Estimates, from a fitted model

# ML-estimated direct gap [eV]; ML-estimated hardness [GPa]; ML-estimated electronic permittivity; ML-estimated room-temperature thermal conductivity [W/(m K)]
Ge0.8Sn0.2S 1.47 1.27 11.4 0.96
Sn0.9In0.1S 1.29 0.88 12.3 0.74
SbS 1.16 1.00 13.5 1.44
Mg4ZrCrN6 2.52 11.1 5.9 4.49
Ba3Tl2S2 1.09 1.39 8.4 3.28
YMoN3 2.22 7.7 7.4 7.7
Cs2AgBiBr4.7I1.3 2.45 0.70 4.91 0.311
La0.5Bi1.5Se3 0.76 1.19 17.2 0.63
Cs3CuS9I 2.13 1.30 4.18 0.71
Cs2AgBiBr0.7I5.3 2.00 0.69 5.5 0.274
Ge0.99Fe0.01 0.75 6.6 17.6 14.1
Cs0.16Rb1.84S 3.40 0.51 3.13 1.03
AsPbIO2 2.84 1.37 6.0 0.80
Li3Al3N4 5.23 10.9 4.03 10.9
Cs2AgBiBr3.4I2.6 2.30 0.72 5.1 0.306
Sn0.96Pt0.04S [Pnma] 1.19 0.79 13.7 1.28
BaV0.2P0.8O2.93 2.74 6.2 3.01 1.85
In1.94Mn0.06HgS4 1.68 2.05 7.2 1.75
Na3Bi2Cl9 4.39 0.56 3.29 0.54
Sr12MoWSe3S13 1.49 2.84 5.1 1.29
SrCuBiSe3 1.34 1.33 10.1 0.58
Nd0.1Ho0.9N 1.30 14.7 8.9 4.35
Rb2NbCu3C4O8 2.47 3.82 3.64 1.13
Sr3Si2Ag2Se8 2.53 2.09 6.1 0.54